# Output of a DFT surrogate

We ran ML-DFT (r2SCAN) on La2Ru3Os (space group R-3m) and found that its shear modulus G is 23.9 GPa.

When SrC₂ (space group I4/mmm, #139) is calculated with ML-hybrid DFT (HSE06), the predicted VBM–CBM gap is 3.15 eV.